Q: What does ML-r2SCAN+rVV10 give for cubic V3Sn(100) on a cubic Sc3InN(110) substrate, fit 3?
A: The shortest film–substrate distance is 2.20 Å.

Q: What does ML-r2SCAN+rVV10 give for CsCl-type TbMg(110) on a cubic lanthanum hafnate (110) substrate?
A: The shortest film–substrate distance is 2.10 Å.

Q: What does ML-r2SCAN+rVV10 give for orthorhombic Zr2Se(010) on a cubic LaPb3(110) substrate, fit 3?
A: The shortest film–substrate distance is 2.89 Å.

Q: What does ML-r2SCAN+rVV10 give for P4/mmm BaNb4O6(001) on I-42m Cu2WS4(001)?
A: The shortest film–substrate distance is 2.88 Å.

Task: estimate the ML-r2SCAN+rVV10 result for P-43n Ag3PO4(110) on P4/nmm HfSiS(001).
Answer: shortest film–substrate distance 2.19 Å

Task: estimate the ML-r2SCAN+rVV10 result for hexagonal Mo2GaC(10-10) on a cubic cesium fluoride (110) substrate.
Answer: shortest film–substrate distance 2.03 Å

Q: What does ML-r2SCAN+rVV10 give for I41/amd Mo2N(001) on I4/mmm Ca4Sb2O(001)?
A: The shortest film–substrate distance is 2.48 Å.

Task: estimate the ML-r2SCAN+rVV10 result for R-3m Bi4Te3(10-14) on Ia-3 In2O3(110).
Answer: shortest film–substrate distance 2.17 Å

Q: What does ML-r2SCAN+rVV10 give for hexagonal molybdenum ditelluride (0001) on a hexagonal aluminum nitride (11-20) substrate?
A: The shortest film–substrate distance is 3.15 Å.

Task: estimate the ML-r2SCAN+rVV10 result for cubic titanium nitride (100) on a hexagonal niobium disilicide (0001) substrate.
Answer: shortest film–substrate distance 2.09 Å

Q: What does ML-r2SCAN+rVV10 give for Fm-3m MnSe(100) on F-43m NbRuSb(110)?
A: The shortest film–substrate distance is 2.64 Å.

Q: What does ML-r2SCAN+rVV10 give for cubic aluminum arsenide (110) on a cubic ScPd3(111) substrate?
A: The shortest film–substrate distance is 2.37 Å.

Task: estimate the ML-r2SCAN+rVV10 result for hexagonal Ti3Se4(10-10) on a tungsten trisulfide (001) [P4/nmm] substrate.
Answer: shortest film–substrate distance 2.33 Å

Task: estimate the ML-r2SCAN+rVV10 result for P4/nmm PrOCl(001) on Pnma LaYO3(100).
Answer: shortest film–substrate distance 2.55 Å

Task: estimate the ML-r2SCAN+rVV10 result for cubic carbon(111) on a cubic holmium monotelluride (100) substrate.
Answer: shortest film–substrate distance 2.25 Å

Q: What does ML-r2SCAN+rVV10 give for tetragonal lanthanum oxytelluride (103) on a cubic germanium(111) substrate?
A: The shortest film–substrate distance is 1.98 Å.

Task: estimate the ML-r2SCAN+rVV10 result for cubic ZrRh3(110) on a body-centered cubic tungsten(110) substrate.
Answer: shortest film–substrate distance 2.48 Å

Task: estimate the ML-r2SCAN+rVV10 result for Pm-3m TiRe(110) on P63/mmc BaAgP(11-20), fit 4.
Answer: shortest film–substrate distance 2.39 Å

Q: What does ML-r2SCAN+rVV10 give for Pnma Ca2GeO4(100) on Cmce Bi2TeO6(010)?
A: The shortest film–substrate distance is 2.21 Å.

Task: estimate the ML-r2SCAN+rVV10 result for P4/mmm MnPt(001) on Cmc21 SrBi2Ta2O9(100).
Answer: shortest film–substrate distance 1.92 Å

Q: What does ML-r2SCAN+rVV10 give for hexagonal gallium nitride (0001)A on a cubic MgAg(110) substrate?
A: The shortest film–substrate distance is 2.02 Å.

Task: estimate the ML-r2SCAN+rVV10 result for cubic cesium tellurium chloride (110) on a t-ZrO2(100) substrate.
Answer: shortest film–substrate distance 2.74 Å

Q: What does ML-r2SCAN+rVV10 give for PuBr3-type dysprosium chloride (001) on a rhombohedral RbLuS2(0001) substrate?
A: The shortest film–substrate distance is 3.43 Å.

Task: estimate the ML-r2SCAN+rVV10 result for hexagonal PtSn(10-10) on a rhombohedral KYS2(10-14) substrate, fit 2.
Answer: shortest film–substrate distance 2.53 Å